BiAl2O5 in Pnnm by ML-HSE06 -> electronic permittivity 3.85
Ta(110) on Mo2C(111) (ζ-Fe2N structure) by ML-r2SCAN+rVV10 (remark: this method failed a lab check) -> work of separation 4.55 J/m²
NbCa in Cmcm by ML-r2SCAN -> mean linear thermal expansion at 300 K 12.8 ppm/K
Zn5Ir in Amm2 by ML-r2SCAN -> shear modulus 49 GPa
Cs3Tl2Cl9 in R-3c by ML-HSE06 -> predicted band gap 3.32 eV
Mg2SeS in P3m1, F_{Se} defect, optimal growth conditions for forming the defect by ML-r2SCAN+rVV10 with HSE06 band edges (remark: further charges may be stable) -> formation energy with Fermi level in mid gap 0.68 eV
Hf5Ir3B(21-30) surface in P6_3/mcm by ML-r2SCAN -> work function 4.05 eV
Rh in Al at 750 K by ML-r2SCAN -> free energy of segregation to grain boundaries -0.51 eV
non-crystalline Sb0.54Te0.37Ge0.09 by ML-r2SCAN+rVV10 (remark: a learned potential made the glass) -> Young's modulus 25.7 GPa
Ba4SbOTe in I-42m by ML-r2SCAN+rVV10 -> shear modulus 17.5 GPa
KScF4 (potassium tetrafluoroscandate) in Pbcn by ML-r2SCAN+rVV10 -> electron effective mass 15.7 electron masses
cadmium (0001) on top of dinickel boride (101) by ML-r2SCAN+rVV10 (remark: this method failed a lab check) -> work of separation 2.45 J/m²
Sb in the Cu matrix (T = 850 K) by ML-r2SCAN -> free energy of segregation to grain boundaries -0.71 eV
P21/m PbTi3O7(001) on Pm-3m BaZrO3(100) by ML-r2SCAN+rVV10 (remark: this method failed a lab check) -> work of separation 1.90 J/m²
non-crystalline As0.37Te0.35Se0.17Ge0.11 by ML-r2SCAN+D3 (remark: a learned potential made the glass) -> formation energy 0.06 eV/atom
a-B0.35Fe0.29Rh0.27Ta0.09 by ML-r2SCAN (remark: a learned potential made the glass) -> density 9.29 g/cm³
Nb (niobium) in P6_3/mmc, dilute Al dopant by ML-r2SCAN -> heat of solution from its element -0.86 eV
Yb3Si5/diamond (001) contact by ML-r2SCAN -> interface energy 4.17 J/m²
Nb5N6 (0001) [P6_3/mcm]/lithium niobate (11-20) [R3c] contact by ML-r2SCAN+rVV10 with HSE06 band edges (remark: this method failed a lab check) -> electron barrier 0.54 eV
LaPd4MgSb2 in C2/c by ML-r2SCAN -> plasma frequency 3.05 eV
TaNi3/gallium arsenide (001) contact by ML-r2SCAN -> interface energy 1.14 J/m²
Sr4FeRuO8 in Cmmm, at 300 kelvin by ML-r2SCAN+U -> isotopically pure lattice thermal conductivity 4.0 W/(m K)
K3PaGe2O6 in P-3m1 by ML-r2SCAN -> predicted band gap 2.85 eV
non-crystalline scandium magnesium oxynitride (Mg/(Sc+Mg) = 0.4, N/(N+O) = 0.38) by ML-r2SCAN+rVV10 (remark: a learned potential made the glass) -> formation energy -2.61 eV/atom